1. melt-quenched amorphous silicon tin boron oxide (Sn/(Si+Sn+B) = 0.21, B/(Si+Sn+B) = 0.11): ML-r²SCAN+rVV10 (remark: a learned potential made the glass) mass density (ρ) 2.98 g/cc
2. melt-quenched amorphous SiAlMgYON (23.7 at.% Si, 7.3 at.% Al, 7.3 at.% Mg, 4.7 at.% Y, 25.6 at.% O and 31.3 at.% N): ML-r²SCAN+rVV10 (remark: a learned potential made the glass) mass density (ρ) 3.26 g/cc
3. amorphous Ni83Ga9Zr8 oxide: ML-r²SCAN+rVV10 (remark: a learned potential made the glass) mass density (ρ) 5.65 g/cc
4. melt-quenched amorphous zinc titanium niobium oxide (Ti/(Zn+Ti+Nb) = 0.19, Nb/(Zn+Ti+Nb) = 0.06): ML-r²SCAN+rVV10 (remark: a learned potential made the glass) mass density (ρ) 5.22 g/cc
5. amorphous Si48As27Se25: ML-r²SCAN+rVV10 (remark: a learned potential made the glass) mass density (ρ) 3.53 g/cc
6. melt-quenched amorphous zinc indium gallium tin oxide (In/(Zn+In+Ga+Sn) = 0.19, Ga/(Zn+In+Ga+Sn) = 0.16, Sn/(Zn+In+Ga+Sn) = 0.08): ML-r²SCAN+rVV10 (remark: a learned potential made the glass) mass density (ρ) 5.94 g/cc
7. amorphous Si56B36Al8 oxide: ML-r²SCAN+rVV10 (remark: a learned potential made the glass) mass density (ρ) 2.10 g/cc
8. melt-quenched amorphous SiAlYON (20.3 at.% Si, 12.6 at.% Al, 4.1 at.% Y, 58 at.% O and 5 at.% N): ML-r²SCAN+rVV10 (remark: a learned potential made the glass) mass density (ρ) 2.94 g/cc
9. amorphous In61Al24B15 oxide: ML-r²SCAN+rVV10 (remark: a learned potential made the glass) mass density (ρ) 5.54 g/cc
10. amorphous Ga50Zn28Al22 oxide: ML-r²SCAN+rVV10 (remark: a learned potential made the glass) mass density (ρ) 4.78 g/cc
11. amorphous Ge36Se48Te16: ML-r²SCAN+rVV10 (remark: a learned potential made the glass) mass density (ρ) 4.59 g/cc
12. amorphous Si35K30Na26Li9 oxide: ML-r²SCAN+rVV10 (remark: a learned potential made the glass) mass density (ρ) 2.49 g/cc
13. melt-quenched amorphous Hf-Ti-Si-Zr-O (cation ratio Hf:Ti:Si:Zr = 69:18:8:5): ML-r²SCAN+rVV10 (remark: a learned potential made the glass) mass density (ρ) 7.81 g/cc
14. amorphous P51Ba49 oxide: ML-r²SCAN+rVV10 (remark: a learned potential made the glass) mass density (ρ) 4.33 g/cc
15. amorphous Hf57Ca43 oxide: ML-r²SCAN+rVV10 (remark: a learned potential made the glass) mass density (ρ) 6.81 g/cc
16. amorphous Co86B9Cr5: ML-r²SCAN (remark: a learned potential made the glass) mass density (ρ) 8.56 g/cc
17. melt-quenched amorphous SiAlON (29.5 at.% Si, 10.4 at.% Al, 31.3 at.% O and 28.9 at.% N): ML-r²SCAN+rVV10 (remark: a learned potential made the glass) mass density (ρ) 2.85 g/cc
18. (Al2O3)0.653(SrO)0.347 glass: ML-r²SCAN+rVV10 (remark: a learned potential made the glass) mass density (ρ) 3.37 g/cc
19. melt-quenched amorphous ITZO (In:Zn:Sn = 67:18:15): ML-r²SCAN+rVV10 (remark: a learned potential made the glass) mass density (ρ) 6.69 g/cc
20. melt-quenched amorphous silicon zirconium boron oxide (Si0.81Zr0.13B0.06O1.97): ML-r²SCAN+rVV10 (remark: a learned potential made the glass) mass density (ρ) 2.52 g/cc
21. melt-quenched amorphous Se-Ge-As-Te (27 at.% Ge, 18 at.% As and 17 at.% Te, balance Se): ML-r²SCAN+rVV10 (remark: a learned potential made the glass) mass density (ρ) 4.68 g/cc
22. melt-quenched amorphous Te-Hf-Sb-In (36 at.% Hf, 13 at.% Sb and 13 at.% In, balance Te): ML-r²SCAN+rVV10 (remark: a learned potential made the glass) mass density (ρ) 8.62 g/cc
23. melt-quenched amorphous niobium titanium gallium oxide (Ti/(Nb+Ti+Ga) = 0.22, Ga/(Nb+Ti+Ga) = 0.18): ML-r²SCAN+rVV10 (remark: a learned potential made the glass) mass density (ρ) 4.33 g/cc
24. amorphous Hf91Al9 oxynitride with 28% N: ML-r²SCAN+rVV10 (remark: a learned potential made the glass) mass density (ρ) 9.47 g/cc